cubic zirconia(111) with a trigonal tantalum hemicarbide (011̄1) overlayer / ML-r2SCAN+rVV10 with HSE06 band edges (remark: this method failed a lab check) / φBp 3.92 eV
P-6m2 WN(10-12) on Fm-3m AgCl(100) / ML-r2SCAN+rVV10 with HSE06 band edges (remark: this method failed a lab check) / φBp 1.81 eV
α-Ge₃N₄(101̄0) with a monoclinic Pt₆Si₅(001) overlayer / ML-r2SCAN+rVV10 with HSE06 band edges (remark: this method failed a lab check) / φBp 2.16 eV
Im-3m Ta(110) on R-3m RbLuSe2(0001) / ML-r2SCAN+rVV10 with HSE06 band edges (remark: this method failed a lab check) / φBp -0.04 eV
tetragonal NaMgAs(001) with a tetragonal tungsten disilicide (001) overlayer / ML-r2SCAN+rVV10 with HSE06 band edges (remark: this method failed a lab check) / φBp 0.66 eV
hexagonal BaAgP(101̄0) with a C15 PrPt₂(100) overlayer, lattice match 2 / ML-r2SCAN+rVV10 with HSE06 band edges (remark: this method failed a lab check; 4f levels left out) / φBp 0.14 eV
chalcopyrite copper aluminum ditelluride (001) with a L12 VRh₃(100) overlayer / ML-r2SCAN+rVV10 with HSE06 band edges (remark: this method failed a lab check) / φBp 0.33 eV
hexagonal aluminum nitride (101̄0) with a hexagonal Ta₄AlC₃(0001) overlayer / ML-r2SCAN+rVV10 with HSE06 band edges (remark: this method failed a lab check) / φBp 3.22 eV
rhombohedral GST124(0001) with a cubic V₃Sn(100) overlayer / ML-r2SCAN+rVV10 with HSE06 band edges (remark: this method failed a lab check) / φBp 0.13 eV
orthorhombic germanium difluoride (011) with an orthorhombic chromium monoboride (010) overlayer / ML-r2SCAN+rVV10 with HSE06 band edges (remark: this method failed a lab check) / φBp 2.68 eV
cubic Mg₃NF₃(100) with a cubic yttrium antimonide (100) overlayer / ML-r2SCAN+rVV10 with HSE06 band edges (remark: this method failed a lab check) / φBp 3.21 eV
LaAlS₃(112̄0) (R3̄c) with a monoclinic zirconium tritelluride (001) overlayer / ML-r2SCAN+rVV10 with HSE06 band edges (remark: this method failed a lab check) / φBp 1.45 eV
I4/mcm Hf2Si(211) on R-3m NaScO2(0001) / ML-r2SCAN+rVV10 with HSE06 band edges (remark: this method failed a lab check) / φBp 1.32 eV
B3 aluminum antimonide (110) with a pyrite-type palladium diarsenide (100) overlayer / ML-r2SCAN+rVV10 with HSE06 band edges (remark: this method failed a lab check) / φBp 0.48 eV
zinc-blende boron nitride (100) with a cubic zirconium nitride (100) overlayer, lattice match 2 / ML-r2SCAN+rVV10 with HSE06 band edges (remark: this method failed a lab check) / φBp 2.89 eV
cubic rubidium fluoride (100) with a hexagonal niobium gallium carbide (101̄0) overlayer / ML-r2SCAN+rVV10 with HSE06 band edges (remark: this method failed a lab check) / φBp 6.52 eV